Properties predicted by machine learning for known or invented materials (not first-principles results).

Crystal, Symmetry, Case, Method, Workfunction [eV]
InLa6Zn5, Cmmm, (010)-oriented surface, ML-r²SCAN, 3.22
Eu4H9, I4/mmm, (213)-oriented surface, ML-r²SCAN, 2.36
GaLa4Ni3, Pmm2, (121)-oriented surface, ML-r²SCAN, 2.90
AcMgSb2, I4/mmm, (112) surface, ML-r2SCAN+rVV10, 3.70
N5TiZr5, C2/m, (40-1)-oriented surface, ML-r²SCAN, 2.68
C4Mg3MnN8Zr8, P-3m1, (0001)-oriented surface, ML-r²SCAN, 3.25
MgOSc3, P63/mmc, (10-11)-oriented surface, ML-r²SCAN, 3.47
Hf2NbB2, P4/mbm, (221) surface, ML-r2SCAN+rVV10, 3.90